Estimated by a model fitted to DFT

* Cmcm Y3Ge4(001) on Pm-3m SrTiO3(110): ML-estimated r2SCAN+rVV10 (remark: this method failed a lab check: work of separation) work of separation 2 J/m²
* P4/mmm MnPt(001) on Fm-3m K2SiF6(111): ML-estimated r2SCAN+rVV10 (remark: this method failed a lab check: work of separation) work of separation 0.3 J/m²
* C15 MgCu$_2$(100) with a fcc Pd(111) overlayer: ML-estimated r2SCAN+rVV10 work of separation 3.5 J/m²
* monoclinic MgGeO$_3$(11$\bar{1}$) with a trigonal HfSe$_2$(0001) overlayer: ML-estimated r2SCAN+rVV10 work of separation 0.3 J/m²
* WC-type ZrTe(10$\bar{1}$1) with a tetragonal InBi(102) overlayer: ML-estimated r2SCAN+rVV10 work of separation 1.6 J/m²
* rhombohedral BaTiO$_3$(11$\bar{2}$0) with a cubic InP(110) overlayer: ML-estimated r2SCAN+rVV10 work of separation 1.1 J/m²
* Pm-3m CoGa(110) on P63/mcm Zr5Al3C(10-10): ML-estimated r2SCAN+rVV10 work of separation 3.5 J/m²
* tetragonal LaOF(101) with a tetragonal TaTe$_4$(100) overlayer: ML-estimated r2SCAN+rVV10 (remark: this method failed a lab check: work of separation) work of separation 0.4 J/m²
* cubic AgSbF$_6$(110) with a cubic Ir(110) overlayer: ML-estimated r2SCAN+rVV10 (remark: this method failed a lab check: work of separation) work of separation 1.4 J/m²
* trigonal La$_2$O$_3$(0001) with a cubic V$_3$Si(100) overlayer: ML-estimated r2SCAN+rVV10 (remark: this method failed a lab check: work of separation) work of separation 1.9 J/m²
* cubic NdB$_6$(111) with a cubic NiAl(110) overlayer: ML-estimated r2SCAN+rVV10 work of separation 2 J/m²
* tetragonal Ta$_2$Ni(101) with a hexagonal Hf$_5$Ge$_3$(10$\bar{1}$1) overlayer: ML-estimated r2SCAN+rVV10 work of separation 4.1 J/m²